P-3m1 BaMg2As2(0001) on Fm-3m K2SnCl6(111) | ML-r2SCAN+rVV10 (remark: this method failed a lab check) | work of separation: 0.55 J/m²
SnMnS₄ (space group R3̄m, #166), temperature: 300 | ML-r2SCAN+rVV10 | mean lattice thermal conductivity with one isotope of each element at 300 K by the Boltzmann equation in r2SCAN: 19.1 W/(m K)
Ta₃InCdHgTl₂O₁₄ (space group P1̄, #2) | ML-r2SCAN+rVV10 | formation energy: -2.08 eV/atom
amorphous Nb84Te16 oxide | ML-r2SCAN+rVV10 (remark: a learned potential made the glass) | formation energy: -2.59 eV/atom
junction between InₓGa₁₋ₓAs (x = 0.625) and GaAs₁₋ₓPₓ (x = 0.375) on GaAs(001) | ML-HSE06 + spin-orbit coupling (remark: this method failed a lab check) | hole barrier from the first layer into the second: 0.34 eV
Y₄GeS₂ (space group Cmcm, #63), (011) slab | ML-DFT (r2SCAN) | work function: 3.00 eV
NdOCl(001)/rhombohedral GeTe(112̄0) heterojunction | ML-r2SCAN+rVV10 with HSE06 band edges (remark: 4f levels left out) | valence offset (film less substrate): -3.21 eV
Tutton salt K₂Mg(SeO₄)₂·6H₂O, (111̄) slab, from the bulk band edges | ML-DFT (r2SCAN) | ionization potential: 7.22 eV
PtIn₂/InAs(001) Schottky contact | ML-r2SCAN with HSE06 band edges (remark: this method failed a lab check) | electron barrier: -0.33 eV
SnMn₂S₆ (space group C2/m, #12), migration of the Sn vacancy, ion charge: 2, path: the easiest | ML-r2SCAN on a learned potential's paths | migration barrier: 1.23 eV
Pt₆MoIn₂Zn₂Zr (space group Cm, #8) | ML-DFT (r2SCAN) | plasma frequency: 3.33 eV
a-Sn₀.₇₇In₀.₁₅Zn₀.₀₈O₁.₈₄₅ | ML-r2SCAN+rVV10 (remark: a learned potential made the glass) | formation energy: -1.73 eV/atom
ErNaS₂ (space group R3̄m, #166), Zr replacing Er (Zr_Er) | ML-DD-RSH-CAM (remark: further charges may be stable; 4f levels left out) | transition level above valence band (+1/0): 3.03 eV
CuY₃GeSe₇ (space group P6₃, #173), Ta replacing Cu (Ta_Cu), at the chemical potential limit most favorable to the defect | ML-r2SCAN with HSE06 band edges (remark: further charges may be stable) | formation energy with Fermi level in mid gap: 2.24 eV
MoP(101̄0)/ScTaO₄(110), fit 3 | ML-r2SCAN+rVV10 with HSE06 band edges (remark: this method failed a lab check) | electron barrier: 2.08 eV
C₂₆H₂₄CoN₁₀O₄S₄ (space group P1̄, #2) | ML-hybrid DFT (HSE06) | estimated band gap: 2.98 eV